Throughout this document, values are a machine-learned model's estimates of what the named functional would produce, not calculations or measurements. Some random noise has been added.

We consider the Zn-on-Ge substitution at the interface of germanium(100) with an overlayer of nickel diarsenide (remark: an idealized interface), for which the ML-DFT-r2SCAN interface segregation energy is -0.5 eV.
The table lists the ML-DFT-r2SCAN best-site segregation energy (interface minus semiconductor interior) for the C_i defect at the interface between V2B3 and silicon(100) (remark: an idealized interface) as about -3.0 eV.
[ML-DFT-HSE06] The pairing energy (positive if bound) for neutral pair from neutral constituents for La_Si-P_Ge in zinc-blende Si0.5Ge0.5 (ordered arrangement of the alloy atoms) is about 2.1 eV.
When one Pd atom in an interstitial position at the germanium(100) face beneath a layer of V3Ir (relaxed from COD 1523683) (remark: an idealized interface) is treated with ML-DFT-r2SCAN, the interfacial segregation energy (energy at the preferred interface site, taking the semiconductor interior as zero) is -1.8 eV.
Density functional theory with ML-DFT-r2SCAN puts the segregation energy (negative when the best interface site is more stable than a site inside the semiconductor) for VIr on silicon(100) with a single Sb atom replacing Si at the interface (remark: an idealized interface) at about -0.8 eV.
Going by ML-DFT-HSE06, the stepwise interstitial binding energy for an extra Ru atom between lattice sites bound to the vacancy-centred In3V cluster in diamond cubic Si (Fd-3m) (remark: all defects neutral) should be 1.9 eV.
Using ML-DFT-HSE06, we find that the binding energy E_b (energy released on pairing) for neutral pair from neutral constituents for a Te–Ta defect pair (Te_{Si}–Ta_{i}) in silicon-I is 1.0 eV.
For Ru replacing In complexed with Si replacing In (RuIn–SiIn) in zinc-blende indium phosphide, ML-DFT-HSE06 gives the E$_b$ (positive means attraction) for neutral defects as 0.1 eV.
Entry for Na on Ge's site next to interstitial Ru in zinc-blende SiGe (F-43m, an ordered alloy): ML-DFT-HSE06 binding energy Eb (neutral pair from neutral constituents, isolated defects minus complex) = 2.5 eV.
